Values estimated by a neural network for known or invented materials:

With ML-r2SCAN+rVV10, we obtain for tetragonal CsLi2PSe4 [P4/m, #83] a hole mass of 1.43 m_e.